Approximate values: calculated results with some random noise added.

We report the approximate hybrid DFT (HSE06) E_mig for 3D diffusion for Zr interstitial migration in wurtzite BeO (P63mc, +4 charge state) (remark: In r2SCAN a form with the displaced host atom further from the guest, or the host further rearranged, lies up to 0.1 eV below the lowest compact form) as 1.8 eV.
Approximate PBE0 puts the Eb for (S_O-V_O)^{8+} formed from S_O^{6+} + V_O^{2+} (energy cost of separating the pair) for the S–vacancy complex (S_O–V_O) in monoclinic HfO2 (P21/c) (remark: S_O–v_O(+8) is lower with its parts further apart; S_O–v_O(+8) has rearranged away from the named sites; S_O–v_O(+8) may not be converged; the host may rearrange around S_O–v_O(+8); the host may rearrange around S_O(+6); S_O(+6) may not be converged; a level of S_O–v_O may be missing) at -1.59 eV.
Going by approximate PBE0, the (2+/+) defect level above the top of the valence band for the N–Li complex (N_O–Li_i) in monoclinic Ga2O3 should be 1.8 eV.
Our approximate HSE06+SOC estimate of the Ev(In0.5Al0.5As) - Ev(In0.25Al0.1875Ga0.5625As) for the In0.5Al0.5As/In0.25Al0.1875Ga0.5625As heterojunction, coherently strained to (001)-oriented InP is -0.2 eV.
The Ec(MoSSe) - Ec(PdSe2) that approximate r2SCAN+rVV10 with HSE06 band edges assigns to the MoSSe/PdSe2 vdW heterojunction is 0.51 eV.
The approximate DFT (r2SCAN) E_mig within the (0 0 1) plane for Pd migration by the interstitial mechanism in SiC (P63mc, 4H, charge 0) is 1.1 eV.
The short answer is that the approximate DFT (r2SCAN) Eb for (Ta_Hf-Y_Zr)^{4-} formed from Ta_Hf^{3-} + Y_Zr^{-} (energy cost of separating the pair) for the Ta–Y complex (Ta_Hf–Y_Zr) in ordered Hf0.5Zr0.5O2 (Pc, long-range-ordered alloy) (remark: some electrons of Ta_Hf–Y_Zr(-4) may be the host's own; some electrons of Ta_Hf(-3) may be the host's own) is -0.12 eV.
Modelling the Sn–Li complex (Sn_Hf–Li_i) in monoclinic HfO2 (P21/c) with approximate DFT (r2SCAN), one finds that the Eb for (Sn_Hf-Li_i)^{-} formed from Sn_Hf^{2-} + Li_i^{+} (energy cost of separating the pair) is 1.05 eV.
Approximate hybrid DFT (HSE06) predicts the (2+/+) defect level above the top of the valence band for the B–F complex (B_Mg–F_O) in rock salt MgO (remark: B_Mg–F_O can rearrange into a lower defect) to be about 5.49 eV.
Applied to the Cl–Ta complex (Cl_S–Ta_W) in tungstenite (WS2) (P63/mmc), approximate DFT (r2SCAN) gives the Eb for (Cl_S-Ta_W)^{0} formed from Cl_S^{+} + Ta_W^{-} (energy cost of separating the pair) as 0.76 eV.
The short answer is that the approximate DFT (r2SCAN) Ec(In0.5Al0.5P) - Ec(In0.5Ga0.5P) for the interface of In0.5Al0.5P grown on (001) In0.5Ga0.5P is 0.4 eV.
Within approximate DFT (r2SCAN), the energy on the In site in the first atomic layer of InP relative to the main interface site for Cd in place of Ga or In at the interface of In0.5Ga0.5As on InP(001) (1.43×10¹⁴ per cm²) comes to 0.0 eV.
When substitutional B on the Al or Ga site at the Al0.5Ga0.5As/GaAs(001) heterointerface (areal density 1.56 × 10¹⁴ cm⁻²) is treated with approximate DFT (r2SCAN), the partition energy E_part (in Al0.5Ga0.5As − in GaAs) is about 0.1 eV.
